Estimated by a model fitted to DFT

Calculations on CuGaS2(101) covered by Ru2Si(001) with ML-r2SCAN+rVV10 (remark: this method failed a lab check: work of separation) yield an ideal work of separation (W_sep) of 1.85 J m⁻². With ML-r2SCAN+rVV10, we obtain for HfSiS(001) covered by CuAl2(211) an ideal work of separation (W_sep) of 0.73 J m⁻². With ML-r2SCAN+rVV10, we obtain for Im-3m K(110) on Ia-3 Y2O3(110) (remark: this method failed a lab check: work of separation) an ideal work of separation (W_sep) of 0.48 J m⁻². Calculations on AlF3(01-12) covered by Ca2Sn(100) with ML-r2SCAN+rVV10 yield an ideal work of separation (W_sep) of 0.74 J m⁻².